Machine-learning estimates, not calculations

Task: estimate the surrogate r2SCAN+rVV10 result for rutile-type IrO2 (100) grown on WC-type ZrTe (11-20).
Answer: ideal work of separation 3.56 J/m^2

Q: What does surrogate r2SCAN+rVV10 give for hexagonal Sr (10-10) grown on hexagonal InN (0001)A (remark: this method failed a lab check: work of separation)?
A: The ideal work of separation is 2.11 J/m^2.